All results below come from a machine-learned surrogate that estimates what the named method would give; none is a calculation or measurement. Some random noise has been added.

Method: ML-estimated DFT-HSE06; property: association energy (isolated defects minus complex) for neutral pair from neutral constituents; structure: the C_i–Ni_Ge pair in rutile germanium dioxide (P42/mnm, no. 136); value: about 1.6 eV.
Next is one indium atom in place of a host Si atom at the plane of contact between Y$_{2}$In and Si (001) (remark: an idealized interface), where ML-estimated DFT-r2SCAN puts the solute segregation energy (energy with the dopant at its preferred interface site less that with it in the semiconductor) at -1.0 eV.
At the ML-estimated DFT-r2SCAN level, the segregation energy (final minus initial energy as the dopant leaves the semiconductor interior for the best interface site) for the Mo$_{3}$Si/Si (111) interface with a single nickel interstitial (remark: an idealized interface) is about -0.9 eV.
What does ML-estimated DFT-HSE06 give for the pairing energy (neutral defects, positive = bound) of a pair made of a Ge substitutional and a Fe interstitial defect in C (Fd-3m, No. 227)? 1.3 eV.
Evaluating the E_bind (energy cost of separating the pair) for neutral pair from neutral constituents for the Br_Si-Coᵢ associate in Si with ML-estimated DFT-HSE06 gives 1.1 eV.
The ML-estimated r²SCAN+rVV10 data give the work of adhesion (energy per area to part the interface into relaxed surfaces, leaving the impurity where the energy is lower) for a layer of Al (001) on a substrate of molybdenum disilicide-structured MoSi$_{2}$ (001) with carbon at 3.3 atoms per nm² sandwiched between them (remark: this method has passed no lab check, and failed one on pairs that react) as about 2.34 J/m2.
With ML-estimated DFT-HSE06, the E_bind (neutral defects, isolated defects minus complex) for the Mo_i-Ru_i complex in rutile germania (No. 136) is about -0.2 eV.
If you need the sequential binding energy (energy with which the preformed neutral cluster holds one further neutral interstitial) for the dopant-decorated vacancy P4V in α-Ge with the Zn_i defect attached, ML-estimated DFT-HSE06 gives 4.14 eV.
With ML-estimated r²SCAN+rVV10, the relaxed separation energy per unit area for Os (0001) on TaN (10$\bar{1}$1) (ε-TaN type) with an amount of nitrogen equivalent to 0.82 ML trapped beneath the film (remark: this method has passed no lab check, and failed one on pairs that react) is 2.3 J/m2.
